Crystal; Symmetry; Case; Theory; Remark; Result
Zr0.7Y0.3O1.85 on top of ML WSe2; -; -; ML-r²SCAN with hybrid band edges; "a learned potential made the glass; this method failed a lab check"; electron barrier 1.66 eV
Pd; Fm-3m; dilute La impurity; ML-DFT-r2SCAN; -; heat of solution from its element -2.61 eV